Estimates, from a fitted model

ML-estimated atomic volume [Å³ per atom]:
NaC5O3N3H5Tc is 12.1
TiNa2SeO6 is 12.2
Sr0.96Hg0.04S is 27
PtTe3Br5 is 31
Zr0.67Ge0.33O2 is 10.8
Sc2Nd3B3O12 is 11.9
YH6Cl3O3 is 13.7
BaZr0.92Ti0.08Si3O9 is 14.0